According to ML-HSE06 hybrid DFT, Ag2BaKTe4 in #107 has an estimated electronic band gap of 0.0 eV.
According to ML-HSE06 hybrid DFT, Cs2NbNiS4 in Fddd has an estimated electronic band gap of 2.4 eV.
According to ML-HSE06 hybrid DFT, Cl3Ge in #148 has an estimated electronic band gap of 4.3 eV.
At the ML-HSE06 hybrid DFT level, AsBi5Li2S11Sn in #119 shows an estimated electronic band gap of 0.9 eV.
According to ML-HSE06 hybrid DFT, H8N4TeZn in #4 has an estimated electronic band gap of 3.9 eV.
According to ML-HSEsol, FeLaO6SrZr in #4 has an estimated electronic band gap of 3.9 eV.
At the ML-HSE06 hybrid DFT level, Ag2Rb2Se4Th in #12 shows an estimated electronic band gap of 2.0 eV.
At the ML-G0W0 with spin-orbit coupling level, O32SnZr15 in #1 shows an estimated electronic band gap of 5.6 eV.
At the ML-HSE06 hybrid DFT level, CdLi8O10Sn4Te3 in #5 shows an estimated electronic band gap of 2.4 eV.
At the ML-HSE06 hybrid DFT level, AuInMoS4 in #115 shows an estimated electronic band gap of 1.1 eV.
According to ML-HSE06 hybrid DFT, LiMgSiS in R-3m has an estimated electronic band gap of 1.0 eV.
According to ML-HSE06 hybrid DFT, F3HIn4O9Si2 in #7 has an estimated electronic band gap of 4.2 eV.
According to ML-HSE06 hybrid DFT, K3S2Te4Tm3 in #3 (remark: 4f levels left out) has an estimated electronic band gap of 1.9 eV.
At the ML-HSE06 hybrid DFT level, ZnCoO3 in R-3 shows an estimated electronic band gap of 2.5 eV.
At the ML-HSE06 hybrid DFT level, Na2(SH)I in P21/m shows an estimated electronic band gap of 4.6 eV.
According to ML-HSE06+D3, F6In2Zr in #164 has an estimated electronic band gap of 2.4 eV.
At the ML-HSE06 hybrid DFT level, CrNi2Te4 in #2 shows an estimated electronic band gap of 0.0 eV.
According to ML-HSE06+D3, La3N3O4Ti2 in #119 has an estimated electronic band gap of 1.9 eV.
At the ML-HSE06 hybrid DFT level, FGaMoO4 in #129 shows an estimated electronic band gap of 4.5 eV.
At the ML-HSE06 hybrid DFT level, KSe2Te in #8 shows an estimated electronic band gap of 0.8 eV.
At the ML-HSEsol level, AlCdLiO6Te in #7 shows an estimated electronic band gap of 3.9 eV.
According to ML-HSE06 hybrid DFT, As2MgS4 in #12 has an estimated electronic band gap of 1.8 eV.
At the ML-HSE06 hybrid DFT level, ScSnTe in #129 shows an estimated electronic band gap of 0.0 eV.
At the ML-HSE06 hybrid DFT level, C8H11N4LiO8 in P-6m2 shows an estimated electronic band gap of 4.0 eV.